Calculated results with some random noise added

P in place of one Si atom next to an extra, interstitial H atom in low quartz (SiO2) was studied in approximate HSE06 (remark: P_Si–H_i(+2) is lower with its parts further apart), where its pair binding energy (P_Si(+1) + H_i(+1) → P_Si–H_i(+2)) equals -1.67 eV. The N_C-P_C pair in C in Fd-3m was studied in approximate HSE06, where its energy released by the reaction N_C(+1) + P_C(+1) → N_C–P_C(+2) equals -0.68 eV. Cl on O's site next to N on O's site in alpha-Al2O3 was studied in approximate HSE06 (remark: Cl_O–N_O(+4) may not be converged; the host may rearrange around Cl_O–N_O(+4)), where its binding energy of the pair in charge state +4 equals -0.53 eV. B at a C site beside As at a Si site in 4H-SiC was studied in approximate HSE06, where its E_B (neutral) equals 3.64 eV. N on O's site next to Ta on Hf's site in polar orthorhombic HfO2 was studied in approximate HSE06 (remark: some electrons of N_O–Ta_Hf(-5) may be the host's own; N_O–Ta_Hf(-5) may not be converged; some electrons of Ta_Hf(-4) may be the host's own), where its binding energy (positive if they attract) (N_O(-1) + Ta_Hf(-4) → N_O–Ta_Hf(-5)) equals -0.66 eV. Within approximate HSE06, Ti substituting for Zr beside a Mg atom occupying a Zr site in m-ZrO2 is found to have a binding energy (attraction positive) for Mg_Zr(-2) + Ti_Zr(-1) → Mg_Zr–Ti_Zr(-3) of 0 eV. Within approximate HSE06, the Mg_Cu-V_Cu complex in Cu2O in Pn-3m (remark: the host may rearrange around Mg_Cu(-1)) is found to have a binding energy (Fermi level at the conduction band's bottom) of 1.68 eV. Within approximate HSE06, a complex of substitutional Be on the Al sublattice and a V_Al vacancy in wurtzite AlN in P63mc (remark: Be_Al–v_Al can rearrange into a lower defect; v_Al can rearrange into a lower defect) is found to have a binding energy of the pair in charge state 0 of 0.82 eV. B on Si's site next to N on O's site in hafnon, HfSiO4 was studied in approximate HSE06, where its neutral binding energy equals 1.6 eV. Within approximate HSE06, Li on Ga's site next to interstitial Li in β-Ga2O3 in C2/m (remark: the host may rearrange around Li_Ga–Li_i(+2)) is found to have a binding energy of the complex formed via Li_Ga(+1) + Li_i(+1) → Li_Ga–Li_i(+2) of 0.26 eV. Li on Zn's site next to N on O's site in crystalline InGaZnO4, with Ga and Zn ordered in rows was studied in approximate HSE06, where its binding energy (positive if they attract) (Li_Zn(-1) + N_O(-1) → Li_Zn–N_O(-2)) equals -0.72 eV. The P_Ge-Si_Ge pair in alpha-Ge was studied in approximate HSE06, where its binding energy for E_F pinned at the conduction band's bottom equals 0.25 eV.